Surrogate-model predictions (not calculations).

With ML-r2SCAN with HSE06 band edges, we obtain for V2B3 on CdZnTe2(110) (remark: this method failed a lab check) an n-type Schottky barrier height of 0.43 eV.
With ML-r2SCAN+rVV10, we obtain for Mg (0001) [P6_3/mmc] on BaPbO3 (100) [Imma] (remark: this method failed a lab check) a work of separation (WoS) of 4.66 J/m^2.